Compound, Space group, Functional, v_t [km s⁻¹]
tetragonal In₂CoSnIr, "P4mm, No. 99", ML-DFT-r2SCAN, 2.11
tetragonal RbLiCdS₂, "I-4m2, No. 119", ML-r2SCAN+rVV10, 2.17
SnNiCu, Imma, ML-DFT-r2SCAN, 2.43
tetragonal SrRh₂H₇, "I4/mmm, No. 139", ML-DFT-r2SCAN, 2.68
Y4GeN3, P63/mmc, ML-DFT-r2SCAN, 3.96
PtNb2Se6, P-1, ML-r2SCAN+rVV10, 1.71
tetragonal Ba₂₀Ta₅Co₆Pt₉, "P4/mmm, No. 123", ML-DFT-r2SCAN, 1.38
Ba2GeTe4, Pna21, ML-DFT-r2SCAN, 1.49
orthorhombic Zr₃Si₃Hg₃Mo₂Pt, "Cmc2₁, No. 36", ML-DFT-r2SCAN, 2.38
Mn2OB2, Cmmm, ML-DFT-r2SCAN, 4.39
orthorhombic Ta₃Pd, "Pmmm, No. 47", ML-DFT-r2SCAN, 2.20
tetragonal CeThCN, "P4/mmm, No. 123", ML-DFT-r2SCAN, 3.02
tetragonal Zr₂Co₂Sn, "P4/mbm, No. 127", ML-DFT-r2SCAN, 2.96
hexagonal Ba₆PtIn₂, "P-62m, No. 189", ML-DFT-r2SCAN, 1.173
monoclinic MnAgTe₄, "P2/m, No. 10", ML-r2SCAN+rVV10, 1.56
orthorhombic MgBe₄O₅, "Cmc2₁, No. 36", ML-r2SCAN+U, 6.26